Machine-learning estimates, not calculations

bixbyite indium oxide in Ia3̄, cubic, Bi hopping between interstitial positions, charge state +1 by surrogate r²SCAN => migration barrier 1.4 eV
bixbyite yttrium oxide, Na-Cd pair (Naᵢ–Cd_Y) by ML-HSE => binding energy (positive if they attract) (Fermi level at the conduction band's bottom) 0.84 eV